ML estimates

* orthorhombic Sr$_5$CaGa$_2$MoO$_{12}$ (Fmmm): ML-r²SCAN predicted band gap 2.04 eV
* CsHo2Hf3 (P-6m2): ML-r²SCAN (remark: 4f levels left out) predicted band gap 0.00 eV
* tetragonal Cr$_2$O$_2$Mn (I4/mmm): ML-r²SCAN predicted band gap 0.00 eV
* cubic Mo$_3$Ta$_{25}$In$_4$ (Pm$\bar{3}$m): ML-r²SCAN predicted band gap 0.00 eV
* monoclinic LiTi$_7$NbN$_{10}$ (C2/c): ML-r²SCAN predicted band gap 0.00 eV
* monoclinic MnNiPF (P2$_1$/c): ML-r2SCAN+rVV10 predicted band gap 0.00 eV
* CuRhGa4 (Cmcm): ML-r²SCAN predicted band gap 0.00 eV
* trigonal Sr$_3$Zr$_2$Fe$_4$O$_{18}$ (P$\bar{3}$1m): ML-r2SCANh predicted band gap 1.47 eV
* monoclinic SrFe$_7$Bi$_4$O$_{18}$ (C2): ML-r2SCAN+U predicted band gap 1.62 eV
* monoclinic K$_2$Dy$_4$Li$_4$Te$_9$ (C2/m): ML-r²SCAN (remark: 4f levels left out) predicted band gap 1.46 eV
* monoclinic Cs$_2$Ag(RuO$_3$)$_2$ (C2/m): ML-r²SCAN predicted band gap 0.07 eV
* triclinic Ba$_2$Ac$_2$ZnFe$_2$Se$_8$ (P$\bar{1}$): ML-r2SCAN+rVV10 predicted band gap 0.79 eV